Please note that all values here are machine-learned estimates of the indicated method's results, not actual calculations or measurements. Some random noise has been added.

Entry for the amorphous Y0.6B0.4O1.5/Si(001) heterointerface hosting interstitial Ag (remark: an idealized interface; a learned potential made the glass): ML-predicted r2SCAN interfacial dopant segregation energy = -1.15 eV.
We consider one O atom in an interstitial position at the Er/Si(111) interface (remark: an idealized interface), for which the ML-predicted r2SCAN dopant segregation energy (best interface site relative to the semiconductor interior, negative if the interface is preferred) is -3.5 eV.
Turning to an extra Cr atom between lattice sites at the BaGe/Si(111) interface (remark: an idealized interface), the ML-predicted r2SCAN minimum segregation energy (interface minus semiconductor interior, at the most favourable site) amounts to about -1.1 eV.
Property: best-site segregation energy; system: the ZrGe2/Ge(111) interface with Ta at an interstitial site (remark: an idealized interface); ML-predicted r2SCAN value: -2.8 eV.
Modelling an interface between Tl (hcp) and Si(001) containing the Ni_i defect (remark: an idealized interface) with ML-predicted r2SCAN, one finds that the dopant segregation energy (positive if the dopant prefers the semiconductor interior to every interface site) is -0.98 eV.
Using ML-predicted r2SCAN, we find that the interfacial segregation energy for Mo on Ge(111) with N at an interstitial site at the interface (remark: an idealized interface) is -2.81 eV.
In the ML-predicted r2SCAN description of the Re/Si(111) interface with one O atom in an interstitial position (remark: an idealized interface), the interface segregation energy (referenced to the dopant inside the semiconductor, negative if the best interface site attracts it) is -0.3 eV.
Note on In on the Si sublattice at the interface that Si(001) forms with amorphous Sc0.6La0.4O1.5 (remark: an idealized interface; a learned potential made the glass): interfacial dopant segregation energy with ML-predicted r2SCAN is -0.22 eV.
For reference, the ML-predicted r2SCAN best-site segregation energy for substitutional Zn at an interface site in the Pt2Ge/Ge(001) stack (remark: an idealized interface) is about -0.5 eV.
In the case of the TaPt2 (relaxed from COD 1523693)/Si(001) heterointerface hosting the Ga_Si substitutional defect (remark: an idealized interface), the segregation energy (negative when the best interface site is more stable than a site inside the semiconductor) from ML-predicted r2SCAN is -1.2 eV.
With exchange and correlation described by ML-predicted r2SCAN, the segregation energy (best interface site versus semiconductor bulk, negative values favour pile-up) for the Zr interstitial at the buried interface of Ir2Si-covered Si(111) (remark: an idealized interface) is -4.0 eV.
The ML-predicted r2SCAN number for the segregation energy per atom (most stable interface position minus a position inside the semiconductor) of Mg on the Si sublattice placed at the Mo (bcc)-on-Si(001) interface (remark: an idealized interface) is -2.7 eV.
ML-predicted r2SCAN | one S atom in an interstitial position at the Ge(111) face beneath a layer of NiSi2 (remark: an idealized interface) | bulk-to-interface transfer energy (dopant energy at the best interface site minus that in the semiconductor) | -0.63 eV
Applied to one H atom in an interstitial position where V3Ge (relaxed from COD 1538974) meets Si(001) (remark: an idealized interface), ML-predicted r2SCAN gives the dopant segregation energy as about -1.2 eV.
For the bulk-to-interface transfer energy (dopant energy at the best interface site minus that in the semiconductor) for the Cu_i defect where ScPt (relaxed from COD 1523662) meets SiGe(001) (remark: an idealized interface), the ML-predicted r2SCAN value is -1.34 eV.
[ML-predicted r2SCAN] The segregation energy (energy change on moving the dopant from inside the semiconductor to its most stable interface site) for P on the Ge sublattice at the plane of contact between Sc5Si3 (Mn5Si3 type) and Ge(001) (remark: an idealized interface) is -1.8 eV.
At the ML-predicted r2SCAN level, the segregation energy (negative when the best interface site is more stable than a site inside the semiconductor) for an interstitial F atom located at the Ge(001)/Os boundary (remark: an idealized interface) is -0.8 eV.
